These calculated values have been blurred a little, so none is exact

Co in interstitial configuration [+3] in polar orthorhombic HfO2 was studied in approximate r2SCAN (remark: At the highest saddle the closed shell isn't the lowest electronic state; If the spin changes on the way, to 4 unpaired electrons, the barrier in r2SCAN could be as low as 2.86 eV; If the spin changes on the way, to 4 unpaired electrons, the barrier in HSE06 could be as low as 2.84 eV; If the spin changes on the way, to 2 unpaired electrons, the barrier in r2SCAN in the smaller cell could be as low as 3.11 eV), where its migration barrier (along [0 0 1]) equals 3.18 eV.
Within approximate DFT-HSE06, S on C's site next to vanadium (V, which isn't a vacancy) on Si's site in 4H-SiC (P63mc) is found to have a binding energy (positive if they attract) (S_C(+1) + vanadium_Si(-1) → S_C–vanadium_Si(0)) of 1.25 eV.
Within approximate HSE06, the Ge_Al-Zr_Al complex in α-Al2O3 (remark: some electrons of Ge_Al–Zr_Al(-3) may be the host's own) is found to have a charge-conserving binding energy for Ge_Al(-2) + Zr_Al(-1) → Ge_Al–Zr_Al(-3) of 0.87 eV.